Calculated results with some random noise added

Task: estimate the approximate HSE06 result for Si-site Sn with an adjacent Si vacancy [0] in SiC (4H, unpaired electrons: 2).
Answer: migration barrier (within the (0 0 1) plane) 5.93 eV

Task: estimate the approximate r2SCAN result for Sb_i with charge -1 in Al2O3 (corundum) (remark: In r2SCAN a form with the displaced host atom further from the guest, or the host further rearranged, lies up to 0.2 eV below the lowest compact form).
Answer: migration barrier (in all three dimensions) 0.88 eV

Task: estimate the approximate HSE06 result for a N atom occupying an O site in monoclinic HfO2 in P21/c (remark: the host may rearrange around N_O(+6); N_O(+6) may not be converged; N_O(+5) may not be converged).
Answer: transition level above valence band (+6/+5) 0.04 eV

Q: What does approximate HSE06 give for C on the O site paired with Sc in place of one Zr atom in m-ZrO2?
A: The +1/-3 transition level relative to the CBM (downward) is 2.01 eV.

Task: estimate the approximate HSE06 result for a tin atom occupying a gallium site paired with a fluorine atom at an interstitial site in wurtzite GaN in P63mc.
Answer: energy of the +1/0 transition above the valence band top 0.11 eV

Task: estimate the approximate HSE06 result for S at a site normally held by N in the first coordination shell of substitutional Ca on the Al site in wurtzite AlN in P63mc.
Answer: binding energy in the neutral charge state 4.96 eV

Task: estimate the approximate HSE06 result for the Sr_Hf-Ta_Hf complex in HfZrO4 in Pc (an ordered alloy) (remark: some electrons of Sr_Hf–Ta_Hf(-5) may be the host's own; Sr_Hf–Ta_Hf(-5) may not be converged).
Answer: transition level above valence band (-3/-5) 5.36 eV